# Output of a DFT surrogate for known or invented materials

ML-DFT-r2SCAN run on F6LiSb (R-3, rhombohedral) finished: maximum phonon wavenumber = 696 1/cm
ML-r2SCAN+U run on ZnCoGeO4 (Imma) finished: maximum phonon wavenumber = 717 1/cm
ML-r2SCAN+rVV10 run on Ba4Sb3 (Fmm2, orthorhombic) finished: maximum phonon wavenumber = 145 1/cm
ML-r2SCAN+rVV10 run on Ag2SSe3SnSr (P1, triclinic) finished: maximum phonon wavenumber = 351 1/cm
ML-r2SCAN+U run on CsFeO8S2 (P-3, trigonal) finished: maximum phonon wavenumber = 1286 1/cm
ML-DFT-r2SCAN run on BaSrTe2Se8 (I4mm) finished: maximum phonon wavenumber = 239 1/cm
ML-DFT-r2SCAN run on Ba5Mg4O21Y8 (I4/m, tetragonal) finished: maximum phonon wavenumber = 648 1/cm
ML-r2SCAN+rVV10 run on C10H8N2S2 (P21/c, monoclinic) finished: maximum phonon wavenumber = 3246 1/cm
ML-r2SCAN+U run on Al2O5Se (C2/c, monoclinic) finished: maximum phonon wavenumber = 918 1/cm
ML-DFT-r2SCAN run on Sr2Si3O8 (P63mc) finished: maximum phonon wavenumber = 1083 1/cm
ML-DFT-r2SCAN run on BaGaSn (P63/mmc, hexagonal) finished: maximum phonon wavenumber = 193 1/cm
ML-DFT-r2SCAN run on AsNa3Se4 (Pmn21, orthorhombic) finished: maximum phonon wavenumber = 297 1/cm